{"compound": "trigonal LaSbS", "space_group": "P3m1, #156", "method": "ML-r2SCAN+rVV10", "formation energy per atom [eV atom⁻¹]": -1.7}
{"compound": "tetragonal Mo5Si3 (110)/cubic La2Hf2O7 (110)", "method": "ML-r2SCAN+rVV10 with HSE06 band edges", "remark": "this method failed a lab check", "n-type barrier height [eV]": 2.1}
{"compound": "Nb7Al7InSi", "space_group": "Cm", "method": "ML-r2SCAN meta-GGA", "compression modulus [GPa]": 152}
{"compound": "monoclinic ordered Cs0.5Rb0.5NO3 (331)", "space_group": "C2/c, #15", "method": "ML-r2SCAN meta-GGA", "E_vac − E_VBM [eV]": 6.0}
{"compound": "alpha-ZrBaF6", "method": "ML-r2SCAN meta-GGA", "high-frequency relative permittivity": 2.4}
{"compound": "melt-quenched amorphous 35.4Ta2O5·42.5HfO2·17.3La2O3·4.7Al2O3", "method": "ML-r2SCAN+rVV10", "remark": "a learned potential made the glass", "elastic modulus [GPa]": 103}
{"compound": "monoclinic TiCuGdSmO6", "space_group": "P21/m, #11", "method": "ML-r2SCAN+U", "remark": "4f levels left out", "predicted E_gap [eV]": 1.8}
{"compound": "hexagonal InTi4PN2 (0001)", "space_group": "P-6m2, #187", "method": "ML-r2SCAN meta-GGA", "γ_surf [J m-2]": 1.9}